1. orthorhombic Mn₂GeO₄ [Pbam, orthorhombic]: ML-r²SCAN+U effective mass of a hole (m*h) 2.69 m0
2. orthorhombic VOF [P2₁2₁2₁, orthorhombic]: ML-r²SCAN+U effective mass of a hole (m*h) 6.9 m0
3. C22H13NO2 [P-1]: ML-r²SCAN+rVV10 effective mass of a hole (m*h) 7.1 m0
4. monoclinic MgN₄O₈ [Cm, monoclinic]: ML-hybrid DFT (HSE06) effective mass of a hole (m*h) 5.7 m0
5. SrLaMgVBi3 [Fddd]: ML-r²SCAN+rVV10 effective mass of a hole (m*h) 1.43 m0
6. monoclinic K₃SnPo₃ [P2₁/c, monoclinic]: ML-r²SCAN+rVV10 effective mass of a hole (m*h) 1.03 m0
7. orthorhombic RbK₃F₄ [Cmmm, orthorhombic]: ML-DFT (r2SCAN) effective mass of a hole (m*h) 5.0 m0
8. monoclinic Ba₂Be₃Zn₅O₁₀ [C2/c, monoclinic]: ML-DFT (r2SCAN) effective mass of a hole (m*h) 3.3 m0